A fitted model's guesses for real and hypothetical materials:

When Fm-3m ScB12(110) on Pnma SrH2(100) is calculated with ML-r2SCAN+rVV10 with HSE06 band edges (remark: this method failed a lab check), the n-type Schottky barrier is 1.6 eV. When the (1-21) surface of ScIrS3 (P-1) is calculated with ML-DFT-r2SCAN, the VBM depth below vacuum is 5.4 eV. When tetragonal ScMg2Sn (I4/mmm, No. 139) is calculated with ML-r2SCAN+rVV10, the modulus of rigidity is 41 GPa. When monoclinic Na2CeCu2Se4 (C2/m, No. 12) is calculated with ML-r2SCANh (remark: without LO-TO splitting), the highest optical phonon frequency at Γ is 235 cm-1. We ran ML-DFT-r2SCAN on a neutral zinc monovacancy in tetragonal La2Cu4ZnGa3 (P-4m2, No. 115) (Zn-rich) and found that its E_form is 1.1 eV. We ran ML-r2SCAN+rVV10 on amorphous B66Mg17Al12Si5 oxynitride with 16% N (remark: a learned potential made the glass) and found that its elastic modulus (E) is 68 GPa. When Ca4As2O(001) (I4/mmm) on top of TaIr3(100) (Pm-3m) is calculated with ML-r2SCAN+rVV10 (remark: this method failed a lab check), the separation work is 2.4 J/m². We ran ML-r2SCAN+rVV10 on WSe2(0001) (P63/mmc) on top of Ti(0001) (P63/mmc) (remark: this method failed a lab check) and found that its separation work is 1.6 J/m². When rhombohedral Mg4Au3In (R3, No. 146) is calculated with ML-DFT-r2SCAN, the E_f is -0.5 eV atom⁻¹. When cubic Rb2PbPdCl6 (Fm-3m, No. 225) is calculated with ML-r2SCAN+rVV10, the E_f is -1.5 eV atom⁻¹. We ran ML-r2SCAN+rVV10 with HSE06 band edges on CuZn(110) on SnO2(110) (rutile structure) and found that its n-type Schottky barrier is -0.2 eV. We ran ML-DFT-r2SCAN on TiPdGe on AlN(000-1) and found that its interfacial energy is 1.8 J/m².